| Crystal | Space group | System | Method | Remark | Result |
|---|---|---|---|---|---|
| YAgZrSe4 | P4122, tetragonal | (110) slab | ML-r2SCAN | - | E_vac − E_VBM 5.63 eV |
| Si channel with an Y0.9La0.1O1.29N0.14 dielectric | - | - | ML-r2SCAN with hybrid band edges | a learned potential made the glass; this method failed a lab check | conduction-band offset (Y0.9La0.1O1.29N0.14 minus Si) 1.42 eV |
| Ba3Nb2Si4O14 | P321, trigonal | - | ML-r2SCAN+U | - | effective mass of electrons 5.8 m_e |
| InGa3SiI11 | P21/c, monoclinic | - | ML-r2SCAN+rVV10 | - | bulk modulus K 10.4 GPa |
| TiGe7O16 | Immm, orthorhombic | (010) slab, from the bulk band edges | ML-HSE06 | - | E_vac − E_VBM 9.19 eV |
| SmBi2O4Cl | P4/mmm, tetragonal | point defect Zn_Sm, in the growth that favours it most | ML-r2SCAN with HSE06 band edges | further charges may be stable | energy of defect formation with the Fermi level at the gap centre 1.83 eV |
| Sc12NiIn3 | P4/mmm, tetragonal | paired Ni-on-Sc and Sc-on-Ni antisites, charge: 0 | ML-r2SCAN | - | close anti-site pair energy 1.44 eV |
| Ag(001)/rutile-structured MgF2(101) | - | - | ML-r2SCAN+rVV10 with HSE06 band edges | - | n-type barrier height 2.90 eV |
| C2/m Ga2O3(100) on P-3m1 SnS2(0001) | - | - | ML-r2SCAN+rVV10 with HSE06 band edges | - | valence-band offset (Ga2O3 minus SnS2) -0.60 eV |
| MnCoNiSi | F-43m, cubic | - | ML-r2SCAN, quasi-harmonic to first order | - | mean linear thermal expansion coefficient at room temperature from r2SCAN 9.4 10⁻⁶/K |
| Al0.9375Ga0.0625Sb/In0.5625Ga0.4375As on GaSb(001) | - | - | ML-HSE06+SOC | this method failed a lab check | conduction-band offset (In0.5625Ga0.4375As minus Al0.9375Ga0.0625Sb) -1.33 eV |
| MoO3 | Pnma, orthorhombic | point defect Nd_Mo | ML-HSE06 | further charges may be stable; 4f levels left out | trap level E_t − E_v (0/-) 2.10 eV |
| MgAlTe2 | I-42d | (110) surface | ML-RPBE | - | RPBE adsorption energy of H 0.12 eV |
| junction between β-AlGaO3 and β-Al0.75In0.5Ga0.75O3 (substrate: β-Al0.25Ga1.75O3(010)) | - | - | an ML model of a dielectric-dependent hybrid+SOC | this method failed a lab check | valence-band offset (β-AlGaO3 minus β-Al0.75In0.5Ga0.75O3) -0.07 eV |
| Ba2Au4In2Al | I4/mmm, tetragonal | - | ML-r2SCAN | - | predicted E_g 0.00 eV |
| BeHfAs2 | P-3m1, trigonal | (01-11) slab | ML-r2SCAN | - | WF 4.49 eV |
| Cr5B3 | I4/mcm, tetragonal | Cr diffusion via vacancies, path: the easiest | ML-r2SCAN on a learned potential's paths | - | migration barrier 2.43 eV |
| Sr3O4 | I4/mmm, tetragonal | - | ML-r2SCAN | without LO-TO splitting | ω_max(Γ) 740 1/cm |
| Hf | P63/mmc, hexagonal | dilute solid solution of aluminum | ML-r2SCAN | - | dissolution energy from the elemental solute -0.63 eV |
| ThPt3Be | P4mm | - | ML-r2SCAN | - | plasma energy ħω_p 4.71 eV |
| double-layer CuFeP2Se6 | - | - | ML-r2SCAN+rVV10 | this method failed a lab check | work of separation 0.281 J m-2 |
| crystalline NbYC2/HfO2, interfacial oxygen 2 nm⁻² | - | - | ML-r2SCAN | a learned potential made the glass | work per unit area to separate the interface without relaxation 3.48 J m-2 |
| Sc2AsSe | Imma, orthorhombic | neutral point defect V_Se, Se-rich | ML-r2SCAN | - | defect formation enthalpy ΔH_f 4.43 eV |
| GaAsS3 | Cmc21, orthorhombic | - | ML-r2SCAN | - | ε_inf 8.9 |
| SrThNbSi2 | I-4, tetragonal | neutral point defect V_Th, Th-rich | ML-r2SCAN | - | defect formation enthalpy ΔH_f 3.30 eV |
| Zn7Cu55Si7Pd2 | P-4m2, tetragonal | (001) slab | ML-r2SCAN | - | WF 4.51 eV |
| Ga2GeTe | I-42d | (100) surface | ML-RPBE | - | RPBE adsorption energy of N 0.93 eV |
| La4Al4As2Rh3 | C2/m, monoclinic | - | ML-r2SCAN | - | plasma energy ħω_p 2.57 eV |
| Ni8P2S | C2/m, monoclinic | - | ML-r2SCAN | - | bulk modulus K 196 GPa |
| C7H9N3O2 | P-1, triclinic | point defect H_i, in the growth that favours it most | ML-r2SCAN with HSE06 band edges | further charges may be stable | energy of defect formation with the Fermi level at the gap centre 1.36 eV |
| Ti2In3GaS6 | P42/mnm, tetragonal | - | ML-r2SCAN+U | - | shear modulus G 17.5 GPa |
| Os(0001) on TaC(110) (rock salt structure) | - | - | ML-r2SCAN+rVV10 | this method failed a lab check | work of separation 5.26 J m-2 |